Wherever a method is named below, the value is a machine-learned estimate of what it would give, not a calculation or measurement. Some random noise has been added.

Question: For a pair of adjacent defects in monolayer MoS2 comprising the Au-on-Mo substitution and one Si atom in place of a host S atom (remark: all defects neutral), what is the binding energy in ML-estimated HSE06? Answer: about 1.65 eV.
If you need the binding energy for F at an interstitial site paired with a single Zr atom replacing Si at nearest-neighbour distance in Si (Fd-3m) (remark: all defects neutral), ML-estimated HSE06 gives 1.3 eV.
Property: interfacial work of separation (both surfaces relaxed, impurity retained by the one that binds it more strongly); system: a layer of Ag(111) on a substrate of α-cristobalite-type SiO2(001) with Si at 10.4 atoms per nm² sandwiched between them (remark: this method failed a lab check: a work of adhesion's change between two substrates); ML-estimated r2SCAN+rVV10 value: 1.5 J/m².
Going by ML-estimated HSE06, the defect binding energy (pair and separate parts all uncharged, positive means bound) for W substituting for Si in the first coordination shell of the W-on-Ge substitution in SiGe, ordered as zinc blende (the real alloy is random) should be 1.3 eV.
The relaxed interfacial work of separation obtained with ML-estimated r2SCAN+rVV10 for the CuAu(101)/Ru-ended RuSi(111) (caesium chloride structure) interface with an amount of F equivalent to 3/4 ML (remark: this method has passed no lab check, and failed one on pairs that react) is about 1.02 J/m2.
For interstitial Sc at the interface of ScNi2Ga on Si(111) (remark: an idealized interface), the segregation energy (best interface site versus semiconductor bulk, negative values favour pile-up) expected from ML-estimated r2SCAN is -2.4 eV.
If ML-estimated HSE06 is used for a pair of adjacent defects in In0.5Ga0.5As, with In and Ga in alternate (001) planes (the real alloy is mostly random) comprising one Pt atom in place of a host Ga atom and Zn on the Ga sublattice (remark: all defects neutral), the resulting pair binding energy is 0.38 eV.
For an added Li atom on top of the layer next to the Br_Se substitutional defect in monolayer WSe2, the defect binding energy (pair and separate parts all uncharged, positive means bound) at the ML-estimated HSE06 level of theory is 0.6 eV.
Evaluating the solute segregation energy (energy with the dopant at its preferred interface site less that with it in the semiconductor) for an extra Ru atom between lattice sites placed at the Ni3Si-on-Ge(111) interface (remark: an idealized interface) with ML-estimated r2SCAN gives -3.0 eV.
Using ML-estimated r2SCAN, we find that the bulk-to-interface transfer energy (dopant energy at the best interface site minus that in the semiconductor) for ScNiSi on Si(111) with an extra vanadium atom between lattice sites at the interface (remark: an idealized interface) is -1.21 eV.
Applied to SiGe, ordered as zinc blende (the real alloy is random) containing the Al_i defect and an empty Si lattice site as nearest neighbours, ML-estimated HSE06 gives the binding energy (neutral pair relative to its separate neutral parts, positive if bound) as 4.5 eV.
In the case of the first-neighbour pair formed by one Ga atom in place of a host B atom and one O atom in an interstitial position in BAs (remark: all defects neutral), the defect-defect binding energy from ML-estimated HSE06 is about 0.8 eV.
